Surrogate-model predictions

Formula  Space group  Case  Theory  Binding energy (positive if they attract) (Mn_Hf(+1) + Cu_i(+2) → Mn_Hf–Cu_i(+3)) [eV]
monoclinic HfO2  P2_1/c  copper-manganese pair (Cu_{i}–Mn_{Hf})  ML-predicted HSE06  0.1